According to ML-r²SCAN shifted to the HSE06 gap with spin–orbit coupling, Cd2SbAs [Pca21] has an absorption threshold for vertical transitions at α = 1 μm⁻¹ of 0.65 eV.
At the ML-r²SCAN+rVV10 shifted to the HSE06 gap level, monoclinic H₁₇C₁₂O₇F [C2, monoclinic] shows an absorption threshold for vertical transitions at α = 1 μm⁻¹ of 5.47 eV.
At the ML-r²SCAN+rVV10 shifted to the HSE06 gap level, monoclinic HfH₇N₅O₃ [Pm, monoclinic] shows an absorption threshold for vertical transitions at α = 1 μm⁻¹ of 5.47 eV.
According to ML-r²SCAN shifted to the HSE06 gap with spin–orbit coupling, monoclinic Mg₃Cd₃Te₇As₂S₂ [P2₁/c, monoclinic] has an absorption threshold for vertical transitions at α = 1 μm⁻¹ of 1.61 eV.